{"compound": "Tb2CuAg4O12", "space_group": "P-1", "system": "(1 1 0) surface plane", "method": "ML-DFT-r2SCAN", "isotropic surface stress f (tensile positive) [N/m]": 0.7}